Predictions of a model fitted to DFT for materials that may not exist (not simulated directly)

Calculations on orthorhombic Sr₂Sb (Pnma, No. 62) with ML-vdW-DF3-opt2 yield an estimated electronic band gap of 0.0 eV.